A fitted model's guesses for possibly hypothetical materials (not first-principles results)

ML-DFT (r2SCAN) run on Ba2V2O7 [No. 62] finished: phonon free energy at 100 K = 63 meV per atom
ML-r2SCAN+rVV10 run on B2S5 [No. 36] finished: phonon free energy at 100 K = 69 meV per atom